Values estimated by a neural network for real and hypothetical materials.

ML-r²SCAN+rVV10 run on CaGaBi [No. 187] finished: cohesive energy with spin-orbit coupling = 3.0 eV/atom
ML-r²SCAN+U run on Be3Mn4Si3O12Se [No. 218] finished: vibrational free energy (1000 K) = -154 meV/atom
ML-r²SCAN and HSE06 run on Sr2Ir(SH)8 [No. 1] finished: total infrared intensity = 5086 km/mol
ML-r²SCAN run on PaSr [Pm-3m] finished: net moment = 0.00 μB/atom
ML-r²SCAN + spin-orbit coupling run on KYZrO4 [P-421m] finished: conduction spin splitting = 0 meV
ML-r²SCAN run on Cs3CaSi3Pd4Au4 [No. 123] finished: unscreened plasma energy of free electrons = 3.6 eV
ML-r²SCAN+rVV10 run on Y3Ir5O15 [No. 8] finished: states at the Fermi level = 0.26 per eV per atom
ML-r²SCAN+U run on FeLa2O4 [No. 141] finished: transverse sound speed = 2.8 km/s
ML-r²SCAN run on InZr12Al3 [No. 123] finished: interband ε2 (3 eV) = 16
ML-r²SCAN run on ScMn2Al2C [No. 123] finished: mean sound speed = 4.7 km/s
ML-r²SCAN+U run on corundum-type cobaltic oxide, V_O[0], O-rich limit finished: change of net moment = 0.0 μB
ML-r²SCAN+rVV10 run on cesium tin(IV) chloride (Cs2SnCl6) [No. 225] finished: vibrational free energy (600 K) = -202 meV/atom
ML-r²SCAN+rVV10 run on Tl5In2H4I6NF4 [No. 88] finished: electron density of states mass = 1.2 m_e
ML-r²SCAN run on AlInSi2B2Ru4 [No. 141] finished: cohesive energy = 5.8 eV/atom
ML-r²SCAN+rVV10 run on CCPS (CuCrP2S6) [No. 5] finished: Poisson ratio = 0.26
ML-r²SCAN run on TaNi13Pd2Ga4 [No. 83], V_Ga[0] finished: change of the net moment by a vacancy = 1.77 μB
ML-r²SCAN with HSE06 band edges run on HoSeCl [No. 129], Cl_i, at the defect's most favorable μ limit (remark: further charges may be stable) finished: formation energy with Fermi level at valence band top (charge -1) = 4.1 eV
ML-r²SCAN run on SrYO(BO3) [No. 62] finished: Poisson ratio = 0.32
ML-HSE06 run on Fr2KInO3 [No. 12] finished: predicted band gap with spin-orbit coupling = 3.1 eV
ML-r²SCAN run on LiAlP2O7 [No. 4] finished: Debye temperature = 677 K
ML-r²SCAN+rVV10 with HSE06 band edges run on film of CdTe(110) [F-43m] on AlGaN2(010) [Pmc2_1] [wurtzite (10-10)] finished: conduction offset (film less substrate) = -1.7 eV
ML-r²SCAN+U run on CdMn2(As2O7)2 [P-1] finished: electron density of states mass = 3 m_e
ML-r²SCAN shifted to the HSE06 gap run on NaMg4Al2B8O18Cl3 [No. 102] finished: birefringence at 589 nm = 0.017
ML-r²SCAN run on Mo2CoPt [No. 47] finished: largest spin moment within a sphere = 1.5 μB
ML-r²SCAN+rVV10 run on Ge2SbTe [No. 141] finished: mean interband ε2 from 800 to 2500 nm = 72
ML-r²SCAN run on Ca4PtV [No. 123] finished: density = 3.8 g/cm³
ML-r²SCAN run on Sr4LaIn5 [No. 123] finished: Poisson ratio = 0.26
ML-r²SCAN run on CsGeIO6 [No. 121] finished: largest thickness coupling k2 = 0.0 %
ML-HSE06 + spin-orbit coupling run on Ga0.6875In0.3125Sb/AlSb0.75As0.25 heterojunction on a (001) In0.625Al0.375As substrate finished: predicted first layer's gap = 0.38 eV
ML-r²SCAN run on SrPtSn [P-3m1] finished: vibrational free energy (100 K) = 10 meV/atom
ML-r²SCAN run on Pd3CuZn12 [P4/mmm] finished: interband ε2 (1 eV) = 9
ML-r²SCAN + spin-orbit coupling run on Bi3IrH6 [No. 62] finished: conduction spin splitting coefficient α = 0.000 eV Å